Every entry in this file is a machine-learned estimate of what the listed functional would return, not a calculated or measured result. Some random noise has been added.

For an extra H atom between lattice sites in the first coordination shell of interstitial Co in anatase TiO2, the estimated HSE06 binding energy (energy released when two neutral defects form a neutral pair) is 0.82 eV.
Estimated HSE06 | the Te_O substitutional defect directly beside the B_i defect in ZrO2 | neutral-state binding energy | 0.19 eV
In this work, the binding energy (cost of moving the two defects far apart, all species neutral) for a single Mn atom replacing Ti and the Ti interstitial in adjacent positions in the TiO2 (I41/amd) lattice at the estimated HSE06 level is about 3.9 eV.
This section concerns a complex of Cr substituting for Ti and La on the Ti sublattice at nearest-neighbour separation in TiO2 (I41/amd), whose complex binding energy (sum of the two neutral formation energies minus that of the neutral pair) in estimated HSE06 is 0.87 eV.
[estimated HSE06] The neutral binding energy (referenced to the two isolated neutral defects, positive if pairing is favoured) for a defect pair in HfZrO4 (Pc) with Li occupying one Zr site next to an empty O lattice site is 6.69 eV.
For a system consisting of an interstitial Fe atom and Ta occupying one Zr site on neighbouring sites in zircon, ZrSiO4, the estimated HSE06 neutral binding energy (referenced to the two isolated neutral defects, positive if pairing is favoured) is 0.2 eV.
Entry for Ta at a site normally held by Si immediately neighbouring Sb on the Si sublattice in 3C-SiC: estimated HSE06 pair stabilization energy (energy saved by combining two neutral defects into a neutral complex) = about 0.3 eV.
Checked the estimated HSE06 binding energy (neutral pair relative to its separate neutral parts, positive if bound) for a single N interstitial and Br on the S sublattice in adjacent positions in the bulk 2H-WS2 lattice and got 0.22 eV.
The estimated HSE06 prediction for the neutral-pair binding energy (positive when the pair is more stable than its separate neutral parts) of a defect pair in bixbyite In2O3 with Nb at a site normally held by In next to Mg occupying one In site is 3.10 eV.
We consider monoclinic HfO2 containing an extra Ag atom between lattice sites and an extra Co atom between lattice sites as nearest neighbours, for which the estimated HSE06 neutral binding energy (referenced to the two isolated neutral defects, positive if pairing is favoured) is 0.27 eV.
